Machine-learning estimates, not calculations

P-3m1 MgCl2(0001) on R-3m KPrS2(0001) | ML-predicted r2SCAN+rVV10 | work of separation: 0.2 J/m²
HfTe3(001)/Nb3Au(100) | ML-predicted r2SCAN+rVV10 | work of separation: 2 J/m²
Fd-3m ZnAl2S4(110) on P42/mnm MnF2(110) | ML-predicted r2SCAN+rVV10 | work of separation: 0.7 J/m²
C2/m Nb2Se(100) on F-43m BAs(110) | ML-predicted r2SCAN+rVV10 (remark: this method failed a lab check: work of separation) | work of separation: 1.8 J/m²
Li(100)/Gd2Ti2O7(110) | ML-predicted r2SCAN+rVV10 (remark: this method failed a lab check: work of separation) | work of separation: 1.1 J/m²
NdZn(110)/Cu2SiS3(010) | ML-predicted r2SCAN+rVV10 (remark: this method failed a lab check: work of separation) | work of separation: 1.9 J/m²
P63/mmc Tm(0001) on P21212 Pd7Se4(110) | ML-predicted r2SCAN+rVV10 | work of separation: 3.9 J/m²
LaMg2(111)/TiSi2(010) [Fddd] | ML-predicted r2SCAN+rVV10 | work of separation: 2.5 J/m²
AgCuS(010)/LiCl(100) | ML-predicted r2SCAN+rVV10 | work of separation: 0.2 J/m²
Fe3C(010)/CoB(001) | ML-predicted r2SCAN+rVV10 | work of separation: 4.8 J/m²
NbC(100)/KO(110) | ML-predicted r2SCAN+rVV10 (remark: this method failed a lab check: work of separation) | work of separation: 0.8 J/m²
KNdS2(10-11)/NaCl(100) | ML-predicted r2SCAN+rVV10 | work of separation: 0.3 J/m²
BaAg5(11-21)/TaON(100) | ML-predicted r2SCAN+rVV10 (remark: this method failed a lab check: work of separation) | work of separation: 1.1 J/m²
PtGe(001)/BaSrTi2O6(110) [perovskite (100)] | ML-predicted r2SCAN+rVV10 (remark: this method failed a lab check: work of separation) | work of separation: 1.2 J/m²
LaMg2(111)/Cr3Si(111) | ML-predicted r2SCAN+rVV10 | work of separation: 3.2 J/m²
Ta2AlC(0001)/InS(101) | ML-predicted r2SCAN+rVV10 (remark: this method failed a lab check: work of separation) | work of separation: 3 J/m²
Fm-3m Al(100) on P6/mmm LaZn5(10-10) | ML-predicted r2SCAN+rVV10 | work of separation: 2.3 J/m²
P-3m1 TiTe2(0001) on P63/mmc Os(0001) | ML-predicted r2SCAN+rVV10 | work of separation: 1.5 J/m²
HfIr3(100)/Lu(10-10) | ML-predicted r2SCAN+rVV10 | work of separation: 5.8 J/m²
Pt(111)/TaO2(101) | ML-predicted r2SCAN+rVV10 | work of separation: 3.7 J/m²
Hf2S(10-12)/TiSb2(101) | ML-predicted r2SCAN+rVV10 | work of separation: 2.7 J/m²
Pm-3m Pd3Sn(110) on Immm RbO(011) | ML-predicted r2SCAN+rVV10 (remark: this method failed a lab check: work of separation) | work of separation: 0.6 J/m²
ZrN(100)/SrIn2O4(001) | ML-predicted r2SCAN+rVV10 (remark: this method failed a lab check: work of separation) | work of separation: 2 J/m²
Cu2GeTe3(010)/BaSnO3(100) | ML-predicted r2SCAN+rVV10 (remark: this method failed a lab check: work of separation) | work of separation: 0.6 J/m²
Pt5Se4(001)/ScRh3(111) | ML-predicted r2SCAN+rVV10 | work of separation: 2.5 J/m²
In(001)/SrSn(111) | ML-predicted r2SCAN+rVV10 | work of separation: 1 J/m²
CuAu3(100)/Pd20Te7(11-20) | ML-predicted r2SCAN+rVV10 | work of separation: 2.5 J/m²
BeO2H2(001)/SrBi2O4(100) | ML-predicted r2SCAN+rVV10 | work of separation: 0.3 J/m²
Ir4Si5(001)/AlNbO4(20-1) | ML-predicted r2SCAN+rVV10 (remark: this method failed a lab check: work of separation) | work of separation: 0.8 J/m²
Pmc21 AlInN2(010) [wurtzite (10-10)] on Pnma YScO3(110) | ML-predicted r2SCAN+rVV10 | work of separation: 1.7 J/m²
RuAl(100)/NaCl(100) | ML-predicted r2SCAN+rVV10 (remark: this method failed a lab check: work of separation) | work of separation: 0.9 J/m²
Ti6Ge5(010)/Rb2S(110) | ML-predicted r2SCAN+rVV10 (remark: this method failed a lab check: work of separation) | work of separation: 1 J/m²